Read every value below as a machine-learned estimate of what the stated method would give, not as a calculation or measurement. Some random noise has been added.

System: a C–Ti defect pair (C_O–Ti_i) in rutile TiO2 (P42/mnm, #136); functional: ML-estimated DFT-HSE06; E_bind for neutral defects (> 0 is attractive): about 2.9 eV.
Within ML-estimated DFT-HSE06, the Eb (positive = bound) for neutral pair from neutral constituents for the Sc_N–Nb_N center in orthorhombic Si2N2O (Cmc2_1, no. 36) comes to 0.4 eV.
For the E_b (> 0 is attractive) for neutral defects of substitutional S on the O site complexed with a Nb interstitial defect (S_{O}–Nb_{i}) in antiferrodistortive strontium titanate, ML-estimated DFT-HSE06 yields about 1.2 eV.
The predicted Eb for neutral pair from neutral constituents (isolated defects minus complex) for the Re–Be complex (ReHf–BeHf) in zircon-type HfSiO4, using ML-estimated DFT-HSE06, is 3.0 eV.
For a system consisting of Nb substituting for Mo with substitutional Ru on the Mo site as its nearest neighbour in 1L-MoSe2, the ML-estimated DFT-HSE06 complex binding energy (sum of the two neutral formation energies minus that of the neutral pair) is 1.00 eV.
The entry for interstitial Co adjacent to Sb incorporated on the F sublattice in fluorite calcium difluoride records the ML-estimated DFT-HSE06 pairing energy (neutral defects, positive = bound) as 4.0 eV.
